# Predictions of a model fitted to DFT for materials that may not exist (not calculations)

crystal; symmetry; system; theory; remark; result
tetragonal Zr3GeO8; I-42m; C atom occupying a Zr lattice site (C_Zr), Δμ at the growth limit of lowest defect ΔH_f; ML-r2SCAN with HSE06 band edges; further charges may be stable; E_form at the VBM (q = 0) 3.04 eV
AgGaO2; Pna21; at 300 K; ML-DFT-r2SCAN; -; lattice thermal conductivity of a polycrystal with 100 nm grains 0.83 W m⁻¹ K⁻¹